Estimates, from a fitted model

Columns: ML-estimated energy gap [eV]; ML-estimated highest optical phonon frequency [cm⁻¹]; ML-estimated volume per atom [Å³]
Si3In3S28C2Se3: 2.5, 1042, 25.7
Cu₁.₅Ni₀.₅O: 2.2, 568, 11.95
SmTe₂Ag: 1.1, 150, 29.4
Os₀.₉₆Co₀.₀₄P₂: 1.1, 530, 14.49
SnBiSbO₆: 3.3, 708, 13.54
monoclinic Ge₀.₁₁Si₀.₈₉S₂ [No. 14]: 3.6, 623, 24.9
TiBS₀.₁₅O₂.₈₅: 1.7, 1250, 9.93
BH₈Br₂N₂F₂: 5.1, 3345, 11.79
W₂BiDyO₉: 3.3, 931, 13.84
InYb₂BiS₆: 1.3, 322, 22.9
Ga₆EuCa₂As₆: 0.64, 284, 23.1
hexagonal Cl₃Na₂SeS₆ [No. 189]: 2.4, 475, 25.1
ScSr₂SbSe₆: 1.2, 257, 26.8
CsSn₀.₄₇Ni₀.₅₃I₃: 1.0, 179, 41.0
Sn2Br5: 3.2, 189, 32.0
Tl₂PrNb₂O₇: 2.9, 800, 15.26